Estimates, from a fitted model

For each compound: ML-estimated band gap [electronvolts]; ML-estimated Debye temperature θ_D [K]; ML-estimated melting point [K]
NiAl0.25Ga1.75S4 is 1.52 288 1300
CaCs4I6 is 5.27 107 920
O4Pr4Te3 is 1.62 247 1900
Al2La2O7Zn is 5.29 495 1900
O8SbTbV2 is 1.93 428 1700
GdO3Yb is 4.27 388 2500
I6K2Pd is 1.11 110 630
B0.9Al0.1N is 5.72 1236 1700
TlGeCl3 is 3.73 132 400
LaBr0.06Cl2.94 is 6.76 235 1100
Cr0.6In0.4CuTe2 is 0.51 183 1000
Ga4SnSe5.6Te1.4 is 2.01 206 1100
Ba3Cu3Sc4O11.4N0.6 is 2.31 429 1900
Sr3Sb2S8 is 2.12 242 1200
NaSb0.96Bi0.04 is 0.77 180 740
KNa2PS4 is 3.75 254 970